Machine-learning estimates, not calculations

According to estimated HSE06, Cu on Ga's site next to interstitial Ni in zinc-blende GaAs (F-43m) has a binding energy for (Cu_Ga–Ni_i) (q = 0) formed from Cu_Ga (q = -1) + Ni_i (q = +1) (energy cost of separating the pair) of 1.19 eV.